ML-r2SCAN+rVV10 gives Cs2Se2 (Immm) a CBM effective mass of 0.61 m0.

ML-r²SCAN gives CaAg2GeO4 (P1) a CBM effective mass of 0.46 m0.